Q: What does ML-r²SCAN+rVV10 give for BaZrAs₂ (P6₃/mmc, hexagonal)?
A: The mean sound speed is 2.92 km/s.